Surrogate-model predictions

At the surrogate HSE06 level, a vacant magnesium site neighboring a vacant oxygen site in MgO [Fm-3m, No. 225] (remark: shallow levels aren't counted) shows a charge-state transition level (-/2-) under the CBM of 1.49 eV.
At the estimated HSE06 level, an oxygen dopant on a nitrogen site neighboring potassium at an interstitial site in β-Si3N4 shows a binding energy Eb (O_N^• + K_i^• ⇌ (O_N–K_i)^••, positive if bound) of -0.63 eV.
According to ML-predicted HSE06, Cl on O's site next to Ti on Si's site in HfSiO4 [I41/amd] has a binding energy Eb (Cl_O^• + Ti_Si^•• ⇌ (Cl_O–Ti_Si)^•••, positive if bound) of 0.57 eV.
According to ML-predicted HSE06, a magnesium dopant on a zirconium site neighboring a vacant zirconium site in m-ZrO2 has a binding energy Eb (Mg_Zr′′ + Vac_Zr′′′′ ⇌ (Mg_Zr–Vac_Zr)′′′′′′, positive if bound) of -1.08 eV.
At the ML-estimated HSE06 level, a tantalum dopant on an aluminum site neighboring lithium at an interstitial site in α-Al2O3 (remark: shallow levels aren't counted) shows a charge-state transition level (2+/+) referenced to the VBM of 5.23 eV.
According to estimated HSE06, an aluminum dopant on a gallium site neighboring a barium dopant on a gallium site in β-Ga2O3 has a binding energy Eb (neutral pair from neutral constituents, positive if bound) of 0.2 eV.
According to ML-predicted HSE06, a scandium dopant on a titanium site neighboring the oxygen self-interstitial in rutile (TiO2) has a binding energy Eb (Sc_Ti′ + O_i^• ⇌ (Sc_Ti–O_i)^×, positive if bound) of 0.26 eV.
According to surrogate HSE06, hydrogen at an interstitial site neighboring potassium at an interstitial site in cubic InP [F-43m, No. 216] has a binding energy Eb (H_i^• + K_i^• ⇌ (H_i–K_i)^••, positive if bound) of -0.14 eV.